RuGe (100) covered by Mo₃Ga (100); ML-r2SCAN+rVV10 (remark: this method failed a lab check); ideal work of separation 4.24 J m⁻²
Pm-3m LaB6(111) on I41/amd TiO2(101), fit 2; ML-r2SCAN+rVV10 (remark: this method failed a lab check); ideal work of separation 0.89 J m⁻²